Estimates from a network trained on simulations for possibly hypothetical materials (not simulated directly).

crystal	symmetry	functional	E_f [eV atom⁻¹]
rhombohedral NSrV₃	R3̄m, No. 166	ML-r²SCAN	-0.43